Properties predicted by machine learning for real and hypothetical materials (not first-principles results).

[ML-r²SCAN, quasi-harmonic to first order] Ac₃PS₆ (Ia3̄): direction-averaged linear expansion coefficient αL(300 K) computed with the r2SCAN functional = 9.0 ppm/°C
[ML-r²SCAN] BaIn2GeSe6 (P1), neutral Se vacancy, Se-rich: formation energy = 1.37 eV
[ML-r²SCAN] RbPrF₄(210) surface (Pnma) (remark: 4f levels left out): valence band maximum below the vacuum level = 7.94 eV
[ML-r²SCAN] Lu₂Cu₄O₅ (P2₁/m): enthalpy of formation = -1.98 eV/atom
[ML-r²SCAN with HSE06 band edges] triclinic CaGe₂O₅, Tb on the Ca site (remark: further charges may be stable; 4f levels left out): trap level Et − Ev (+1/0) = 4.54 eV
[ML-r²SCAN+rVV10] Ag₂Be₂SnTe₅ (P3̄m1): estimated electronic band gap = 0.00 eV
[ML-r²SCAN+rVV10] Ca₂MgSn₆P₆ (Pna2₁): conduction-band effective mass = 0.44 m_0
[ML-GGA-PBEsol] CaLi₃N₄(001) surface (Immm): γ_surf = 0.76 J m-2
[ML-r²SCAN+rVV10] Ni(111) deposited on LaAlO₃(101̄4) (rhombohedral perovskite structure) (remark: this method failed a lab check): work of separation W_sep = 1.47 J m-2
[ML-r²SCAN] TbIr₁₀Al₂ (Ibam) (remark: 4f levels left out): estimated electronic band gap = 0.00 eV
[ML-r²SCAN] TaSi₃O (P3): estimated electronic band gap = 0.00 eV
[ML-r²SCAN] Pt₈CuGa₂ (C2/m): estimated electronic band gap = 0.00 eV